Estimates for ideal, clean interfaces

ZrIr3(110) deposited on VNi3(001)
functional: estimated r2SCAN+rVV10
work of separation per unit area: 5.54 J/m²

GdVO4(100) deposited on CdTe(110)
functional: estimated r2SCAN+rVV10
work of separation per unit area: 0.56 J/m²